Machine-learning estimates, not calculations

* Fd-3m YPt2(110) on Fd-3m ZrW2(110): estimated r²SCAN+rVV10 ideal work of separation (W_sep) 5.12 J m⁻²
* P21/m MoTe2(001) on P42/nmc ZrO2(101): estimated r²SCAN+rVV10 (remark: this method failed a lab check: work of separation) ideal work of separation (W_sep) 0.47 J m⁻²
* tetragonal Rb2CaH4(001)/cubic AlSb(100): estimated r²SCAN+rVV10 ideal work of separation (W_sep) 0.62 J m⁻²
* hexagonal Co(10-11)/hexagonal MnTe(10-10): estimated r²SCAN+rVV10 (remark: this method failed a lab check: work of separation) ideal work of separation (W_sep) 1.62 J m⁻²
* film of RuAl(110) on NbN(001): estimated r²SCAN+rVV10 (remark: this method has passed no lab check, and failed one on pairs that react) separation work 3.08 J m⁻²
* hexagonal InN(0001)B/trigonal La2O3(0001): estimated r²SCAN+rVV10 ideal work of separation (W_sep) 2.11 J m⁻²
* fcc Pt(111)/tetragonal NbPd3(001): estimated r²SCAN+rVV10 ideal work of separation (W_sep) 5.35 J m⁻²
* Pd(001) on GaN(10−10) (wurtzite structure): estimated r²SCAN+rVV10 (remark: this method failed its lab check) separation work 2.6 J m⁻²
* tetragonal W2B(211)/CrB-type NiB(010): estimated r²SCAN+rVV10 ideal work of separation (W_sep) 4.31 J m⁻²
* orthorhombic Ag3AsS4(010)/cubic K2O(111): estimated r²SCAN+rVV10 ideal work of separation (W_sep) 0.39 J m⁻²
* Pm-3m Cu3Au(100) on Fm-3m Pb(100): estimated r²SCAN+rVV10 ideal work of separation (W_sep) 1.92 J m⁻²
* tetragonal TiAl3(101)/cubic TiIr3(100): estimated r²SCAN+rVV10 ideal work of separation (W_sep) 5.26 J m⁻²